Surrogate-model predictions

SiO2 (P3_221), gold diffusing interstitially, α-quartz, net charge 0 by ML-estimated r2SCAN meta-GGA => migration barrier 0.32 eV
Si2N2O (Cmc2_1), germanium-boron pair (Ge_Si–B_Si) by ML-HSE06 hybrid DFT (remark: shallow levels aren't counted) => ε(0/+1) − E_v 0.24 eV
monoclinic HfO2 (P21/c), Nb on Hf's site next to interstitial Na by estimated HSE06 hybrid DFT => pair binding energy (Nb_Hf′ + Na_i^× -> (Nb_Hf-Na_i)′, > 0 is attractive) 0.4 eV
θ-Al2O3 (C2/m), lanthanum-arsenic pair (La_Al–As_Al) by ML-predicted HSE06 hybrid DFT => pair binding energy (As_Al^× + La_Al^× -> (As_Al-La_Al)^×, > 0 is attractive) 0.31 eV
monoclinic Ga2O3, lithium-hydrogen pair (Li_i–H_i) by surrogate HSE06 hybrid DFT (remark: shallow levels aren't counted) => ε(0/+2) − E_v 4.06 eV
4H-SiC, copper-phosphorus pair (Cu_i–P_C) by ML-predicted HSE06 hybrid DFT (remark: shallow levels aren't counted) => ε(0/+2) − E_v 2.13 eV
Y2O3 (Ia-3), yttrium-vacancy-assisted migration of yttrium-site strontium, bixbyite, net charge -4 by ML-estimated HSE06 hybrid DFT => migration barrier 2.65 eV
cubic In2O3, silicon-oxygen pair (Si_In–O_In) by estimated HSE06 hybrid DFT => pair binding energy (O_In^× + Si_In^• -> (O_In-Si_In)^•, > 0 is attractive) 1.01 eV